Machine-learning estimates, not calculations

compound; theory; work of separation [J/m²]
W(110) (Im3̄m) on a cubic TiW(111) [bcc (111)] substrate; ML-predicted r2SCAN+rVV10; 4.94